Estimated by a model fitted to DFT

tetragonal SnO2(100) covered by tetragonal Cu2CdSnS4(001) | estimated r²SCAN+rVV10 | work of separation W_sep: 0.37 J m-2
tetragonal PdHg(111) covered by face-centered cubic Ac(111) | estimated r²SCAN+rVV10 | work of separation W_sep: 2.88 J m-2
NaCl-type HoS(100) covered by rhombohedral Ti8C5(01-12) | estimated r²SCAN+rVV10 | work of separation W_sep: 1.7 J m-2
R-3m NaYS2(0001) on P21/m Zn3Mo2O9(001) | estimated r²SCAN+rVV10 | work of separation W_sep: 0.78 J m-2
monoclinic CuAl(11-2) covered by hexagonal Tm(10-11) | estimated r²SCAN+rVV10 | work of separation W_sep: 3.05 J m-2
cubic ScN(100) covered by cubic LaAlO3(110) | estimated r²SCAN+rVV10 | work of separation W_sep: 1.31 J m-2
tetragonal Nb5Se4(100) covered by cubic HfC(100) | estimated r²SCAN+rVV10 | work of separation W_sep: 0.64 J m-2
α-Al(110) covered by hexagonal PdTe(10-11) | estimated r²SCAN+rVV10 | work of separation W_sep: 2.28 J m-2
tetragonal HfH2(112) covered by cubic Cu3Au(100) | estimated r²SCAN+rVV10 | work of separation W_sep: 2.63 J m-2
hexagonal Cd(0001) covered by NaCl-type TbAs(100) | estimated r²SCAN+rVV10 | work of separation W_sep: 0.83 J m-2
R3m NiS(02-21) on P63/mmc Be(0001) | estimated r²SCAN+rVV10 | work of separation W_sep: 2.03 J m-2
trigonal SrSb2O6(10-11) covered by tetragonal PbTiO3(100) | estimated r²SCAN+rVV10 | work of separation W_sep: 1.2 J m-2
Fd-3m LaRh2(100) on I4/mmm La2BiO2(101) | estimated r²SCAN+rVV10 | work of separation W_sep: 1.97 J m-2
cubic FeCo(110) covered by hexagonal Sc5Si3(10-10) | estimated r²SCAN+rVV10 | work of separation W_sep: 4.18 J m-2
cubic VH2(110) covered by tetragonal ZrAl3(001) | estimated r²SCAN+rVV10 | work of separation W_sep: 2.67 J m-2
orthorhombic perovskite YScO3(110) covered by monoclinic Nb2O5(100) | estimated r²SCAN+rVV10 | work of separation W_sep: 1.96 J m-2